Estimated by a model fitted to DFT

[estimated r2SCAN+rVV10] Pm-3m HoTl(100) on P4/nmm AgLaOS(001) (remark: this method failed a lab check: work of separation): ideal work of separation = 2.7 J m-2
[estimated r2SCAN+rVV10] P63/mmc Ru(10-10) on I4/mmm Ba2ZnN2(101) (remark: this method failed a lab check: work of separation): ideal work of separation = 1.6 J m-2
[estimated r2SCAN+rVV10] Pm-3n V3Si(100) on I4/mcm Zr2Si(001): ideal work of separation = 4.2 J m-2
[estimated r2SCAN+rVV10] R-3m GeSb2Te4(0001) on Fdd2 Ag2O3(010): ideal work of separation = 1.8 J m-2
[estimated r2SCAN+rVV10] R-3c Cr2O3(0001) on P42/nmc ZrO2(001): ideal work of separation = 1.2 J m-2
[estimated r2SCAN+rVV10] Pm3̄n Mo₃Si(100)/Pm3̄n V₃Si(110) interface: ideal work of separation = 5.4 J m-2
[estimated r2SCAN+rVV10] P63/mmc Ta2GaC(0001) on Fm-3m Xe(111) (remark: this method failed a lab check: work of separation): ideal work of separation = 0.2 J m-2
[estimated r2SCAN+rVV10] P4/nmm ZrSiSe(001)/Pnma SrRuO₃(010) interface: ideal work of separation = 0.8 J m-2
[estimated r2SCAN+rVV10] Pm3̄m Ti₃AlC(111)/P6̄m2 GaSe(0001) interface (remark: this method failed a lab check: work of separation): ideal work of separation = 1.2 J m-2
[estimated r2SCAN+rVV10] Y₂SiO₅(001) with a Sr(001) overlayer (remark: this method failed a lab check: a work of adhesion's change between two substrates): ideal work of separation = 1 J m-2